{"formula": "VCu2PO8", "sg": "R3m", "xc": "ML-r²SCAN", "electron effective mass m* [m₀]": 3.6}
{"formula": "TiSb₂ (101) contact on SrIn₂O₄ (100)", "xc": "ML-r2SCAN+rVV10 with HSE06 band edges", "remark": "this method failed a lab check", "Schottky barrier height for electrons [eV]": 0.18}
{"formula": "triclinic K₄Ga₂O₃(O₂)₂", "sg": "P1̄", "case": "neutral missing K atom, K-rich chemical potentials", "xc": "ML-r²SCAN", "E_f [eV]": 3.64}
{"formula": "orthorhombic ordered SrMg₂.₂₅Cd₀.₇₅Te₄", "sg": "Fdd2", "xc": "ML-r2SCAN+rVV10", "electron effective mass m* [m₀]": 0.29}
{"formula": "amorphous Si33As22Se45", "xc": "ML-HSE06", "remark": "a learned potential made the glass", "predicted band gap excluding tail states [eV]": 2.47}
{"formula": "orthorhombic RbMgAlF₆", "sg": "Pnma", "xc": "ML-r²SCAN", "enthalpy of formation [eV atom⁻¹]": -3.75}
{"formula": "In0.9375Al0.0625As0.875Sb0.125/In0.8125Ga0.1875Sb on InP(001)", "xc": "ML-HSE06 with spin–orbit coupling", "remark": "this method failed a lab check", "Ev(In₀.₉₃₇₅Al₀.₀₆₂₅As₀.₈₇₅Sb₀.₁₂₅) - Ev(In₀.₈₁₂₅Ga₀.₁₈₇₅Sb) [eV]": -0.83}
{"formula": "interface of PbHfₓSn₁₋ₓO₃ (x = 0.25) with CaₓPb₁₋ₓZrO₃ (x = 0.5), strained to BaSnO₃ (001)", "xc": "an ML model of a dielectric-dependent hybrid with spin–orbit coupling", "remark": "this method failed a lab check", "Ev(PbHf₀.₂₅Sn₀.₇₅O₃) - Ev(Ca₀.₅Pb₀.₅ZrO₃) [eV]": -0.42}